orthorhombic MgGeAsP in No. 24, H_i, in the growth that favours it most
functional: ML-r²SCAN+rVV10 with HSE06 band edges
remark: further charges may be stable
formation energy with Fermi level in mid gap: 1.57 eV

Ga7Co14Tc7B10 in Cccm
functional: ML-r²SCAN
plasma frequency: 1.87 eV

GaAs0.3125Sb0.6875/GaAs0.9375Sb0.0625 on In0.25Ga0.75As(001)
functional: ML-HSE06 with spin–orbit coupling
remark: this method failed a lab check
electron barrier from the first layer into the second: -0.38 eV

monoclinic La2LiBa2P2N7 in No. 4
functional: ML-r²SCAN
mean electron mass: 1.30 electron masses

amorphous Zn54In20Ta17Ti9 oxide
functional: ML-r²SCAN+rVV10
remark: a learned potential made the glass
Young's modulus: 99 GPa

orthorhombic ZnBaSrSi3 in No. 69
functional: ML-r²SCAN
bulk modulus: 57 GPa

orthorhombic Ca27Po2S25 in No. 71
functional: ML-r²SCAN
energy of formation: -2.36 eV per atom

CaMg3I8N8 in P42/n
functional: ML-r²SCAN
remark: without LO-TO splitting
top optical phonon: 2011 cm⁻¹